These calculated values have been blurred a little, so none is exact

We ran approximate HSE on the Sc_Hf-V_O complex in polar orthorhombic HfO2 (Pca21, #29) and found that its Eb (neutral defects, positive = bound) is 3.47 eV.